Predictions of a model fitted to DFT for real and hypothetical materials (not calculations).

| Formula | Space group | Method | ε″ (interband, 0.75 eV) |
|---|---|---|---|
| yttrium ruthenium iridium boride (YRuIrB2) | I-4m2 | ML-r²SCAN | 30.2 |
| Y3ScAsP5 | P42/mmc | ML-r²SCAN | 15.5 |